| compound | space group | case | functional | remark | result |
|---|---|---|---|---|---|
| calcium molybdate (112)/hexagonal cadmium sulfide (10-10) junction | - | - | ML-r2SCAN+rVV10 | this method failed a lab check | separation work 0.57 J/m^2 |
| cubic gallium nitride (110)/manganese phosphorus trisulfide (001) junction | - | - | ML-r2SCAN+rVV10 | this method failed a lab check | separation work 0.37 J/m^2 |
| monolayer α-In2Se3 (tetrahedral In down) on Hf(0001) | - | - | ML-r2SCAN+rVV10 with HSE06 band edges | this method failed a lab check | Schottky barrier height for electrons 0.55 eV |
| Pd3Pb on Si(111), with segregated Ga | - | - | ML-r2SCAN with HSE06 band edges | this method failed a lab check | Schottky barrier height for electrons 0.65 eV |
| In0.75Ga0.25As/zinc selenide heterojunction, coherently strained to (001)-oriented InP | - | - | ML-HSE06 + spin-orbit coupling | this method failed a lab check | band offset VBM(first layer) − VBM(second layer) 0.78 eV |
| NaCuS2 | C2/m | Mg on Na's site | ML-r2SCAN+rVV10 with HSE06 band edges | further charges may be stable | (1+/0) CTL above the VBM 0.88 eV |
| C3O6Sn | R3, rhombohedral | - | ML-DFT (r2SCAN) | - | predicted energy gap 3.45 eV |
| non-crystalline SiBOxNy (Si:B = 94:6, O:N = 77:23) | - | - | ML-r2SCAN with HSE06's shift | a learned potential made the glass; this method failed a lab check | predicted Eg (Tauc) 5.68 eV |
| Ca8In2Pt | C2/m, monoclinic | - | ML-DFT (r2SCAN) | - | modulus of rigidity 15.0 GPa |
| As2CrTi6 | P-62m, hexagonal | - | ML-DFT (r2SCAN) | - | predicted energy gap 0.00 eV |
| K2MgNi2O5 | Cm, monoclinic | - | ML-DFT (r2SCAN) | - | average lattice thermal conductivity κL at room temperature without isotope scattering (Boltzmann transport equation, r2SCAN) 5.8 W/(m K) |
| AcP | P63/mmc | - | ML-DFT (r2SCAN) | - | electronic part of the relative permittivity (εel) 10.5 |
| amorphous C38Si25H29N8 at 1.934 g/cm³ | - | - | ML-r2SCAN+rVV10 | a learned potential made the glass | modulus of elasticity 106 GPa |
| Bi2Cl3NbO4 | P21/m, monoclinic | - | ML-r2SCANh | - | electronic part of the relative permittivity (εel) 5.01 |
| non-crystalline Hf0.33La0.31Al0.25Y0.11O1.665 | - | - | ML-r2SCAN+rVV10 | a learned potential made the glass | energy of formation -3.66 eV per atom |
| silica–PbTi interface | - | - | ML-DFT (r2SCAN) | a learned potential made the glass; this method failed a lab check | effective gate work function φm,eff 4.14 eV |
| copper tantalum sulfide (110)/GdSiTe3(0001) (P-31m) interface | - | - | ML-r2SCAN+rVV10 with HSE06 band edges | 4f levels left out | band offset VBM(film) − VBM(substrate) 0.25 eV |
| La3BeAlS7 | P63 | Mg on Al's site | ML-r2SCAN with HSE06 band edges | further charges may be stable | acceptor ionization energy (0/1-) 0.25 eV |
| PdPb2 on an InAlP2(110) substrate | - | - | ML-DFT (r2SCAN) | - | interfacial energy σ 0.68 J/m^2 |
| Gd6Zr24Fe3N37 | P63 | (0001) surface | ML-DFT (r2SCAN) | - | E_surf 1.52 J/m^2 |
| Ir4Li10MgPt6 | Pc, monoclinic | - | ML-DFT (r2SCAN) | - | ΔEf -0.41 eV per atom |
| Ho3InN | Pm-3m | (211) surface | ML-DFT (r2SCAN) | - | E_vac − EF 3.01 eV |
| copper indium sulfide (101)/AlInN2(010) [wurtzite (10-10)] interface | - | - | ML-r2SCAN+rVV10 with HSE06 band edges | - | band offset VBM(film) − VBM(substrate) 1.00 eV |
| a-SiO2/(Sn,Ta)Ox/a-HfO2 (Sn:Ta = 75:25 in the interlayer) | - | - | ML-DFT (r2SCAN) | a learned potential made the glass; this method failed a lab check; the HfO2 is largely crystalline | Vth shift -0.092 V |